Estimated by a model fitted to DFT

We ran ML-predicted HSE06 on cobalt at an interstitial site complexed with a tin substitutional on hafnium in monoclinic HfO2 and found that its pair binding energy (Fermi level at the host's own trapped hole's level, energy released on pairing) is 0.14 eV.

When nitrogen at an interstitial site complexed with a potassium substitutional on carbon in 4H-SiC (P63mc, no. 186) is calculated with estimated HSE06 (remark: shallow levels aren't counted), the ε(3+/2+) − E_v is 0.18 eV.